Machine-learning estimates, not calculations

The F_i–Cu_i pair in monoclinic HfO2 was studied in ML-estimated HSE06, where its association energy for EF = Ev + Eg/2 (positive = bound) equals 0.64 eV.